Estimates from a network trained on simulations (not calculations)

| Crystal | Space group | System | Method | Remark | Midgap formation energy [eV] |
|---|---|---|---|---|---|
| monoclinic Ba5SnTe6 | C2/m | substitutional Dy impurity at the Sn site, in the growth regime where the defect forms most readily | ML-r²SCAN+rVV10 with HSE06 band edges | further charges may be stable | -0.1 |